Neither calculated nor measured, every value below is a machine-learned model's estimate of what the named method would find. Some random noise has been added.

Within ML-predicted HSE06, the defect-pair binding energy (all species neutral, positive for attraction) for MoSe2 monolayer containing substitutional Sb on the Mo site and As on the Se sublattice as nearest neighbours comes to 0.6 eV.
ML-predicted HSE06 puts the pairing energy (> 0 is attractive) for neutral defects for carbon in an interstitial position neighboring lithium in an interstitial position in alpha-GaN at 2.4 eV.
The value we adopt for the ML-predicted HSE06 E_bind (positive if bound) for neutral pair from neutral constituents of a vacancy of La next to Mg on Al's site in rhombohedral LaAlO3 (R-3c) is -0.71 eV.
ML-predicted HSE06 E$_{bind}$ for neutral pair from neutral constituents (positive = bound) for the N-Sb pair (NO–SbO) in rutile TiO$_{2}$: about 1.1 eV.
In this work, the Eb (positive means attraction) for neutral defects for a vacancy–Y defect pair (V_{Cu}–Y_{Cu}) in cuprite Cu2O at the ML-predicted HSE06 level is 2.77 eV.
